Surrogate-model predictions

HfO2 (space group Pca21), fluorine at an oxygen site next to a silicon atom occupying an oxygen site; estimated HSE06; defect-pair binding energy for F_O(+1) + Si_O(+2) → F_O–Si_O(+3): 0 eV
HfZrO4 (space group Pc), nearest-neighbor pair of a vacancy on the hafnium site and indium substituting for zirconium, an ordered alloy; surrogate HSE06; binding energy of the complex formed via In_Zr(-1) + v_Hf(0) → In_Zr–v_Hf(-1): 0.45 eV
4H-SiC, Hf_C-Mg_Si complex; ML-estimated HSE06; defect-pair binding energy for Hf_C(+2) + Mg_Si(+1) → Hf_C–Mg_Si(+3): 2.71 eV
wurtzite GaN, substitutional Y on the Ga site and an interstitial N atom side by side; estimated HSE06 (remark: shallow levels aren't counted); thermodynamic +1/0 level above the valence band: 1.71 eV
tetragonal GeO2, P substituting for O with Na substituting for Ge as its nearest neighbour; ML-predicted HSE06; equilibrium binding energy at the conduction band's bottom: -1.15 eV
m-ZrO2, Cd substituting for Zr adjacent to the vanadium interstitial; surrogate hybrid DFT (HSE06); binding energy (positive if they attract) (Cd_Zr(-2) + vanadium_i(+1) → Cd_Zr–vanadium_i(-1)): 1.01 eV
β-Si3N4, complex of lithium substituting for silicon and a Mn_Si substitution; ML-estimated HSE06; defect-pair binding energy for Li_Si(-2) + Mn_Si(0) → Li_Si–Mn_Si(-2): 1.24 eV
cubic Y2O3 (space group Ia-3), Cu_i-F_i complex; surrogate HSE06; binding energy (positive if they attract) (Cu_i(-1) + F_i(-1) → Cu_i–F_i(-2)): 0.03 eV
diamond cubic silicon, interstitial vanadium atom neighboring substitutional Sn; surrogate DFT-HSE06 (remark: shallow levels aren't counted); donor level (+1/0) above Ev: 1.02 eV
C (space group Fd-3m), S hopping via vacancies, diamond-cubic, on C's site, paired with a vacancy of C, charge +2; ML-estimated r2SCAN; energy barrier for diffusion (excluding formation): 7.84 eV
cubic Sc2O3 (space group Ia-3), Si on O's site next to Y on Sc's site; estimated HSE06 (remark: shallow levels aren't counted); ε(0/-1) measured down from the conduction band edge: 2.06 eV
α-quartz SiO2, Fe at a site normally held by Si with C on the Si sublattice as its nearest neighbour; ML-HSE06; binding energy for C_Si(0) + Fe_Si(-1) → C_Si–Fe_Si(-1): 0.51 eV